Estimated by a model fitted to DFT

crystal  method  remark  separation work [J/m^2]
I4/mcm Pt3Ge(112) on F-43m ZnSe(110)  estimated r2SCAN+rVV10  this method failed a lab check: work of separation  1.14